{"compound": "Mg2Pd4Sn3", "space_group": "F-43m", "method": "ML-r2SCAN", "plasma frequency [eV]": 6.35}
{"compound": "Ni2AuP", "space_group": "Cmcm", "method": "ML-r²SCAN, quasi-harmonic to first order", "αV/3 at 300 K (r2SCAN) [ppm/K]": 13.7}
{"compound": "Y6Zn2S", "space_group": "P21/c", "system": "(001) surface", "method": "ML-r²SCAN+rVV10", "E_surf [J/m^2]": 1.21}
{"compound": "a-Si59Te31S10 (at.%)", "method": "ML-r²SCAN with HSE06's shift", "remark": "a learned potential made the glass; this method failed a lab check", "estimated E_Tauc [eV]": 1.19}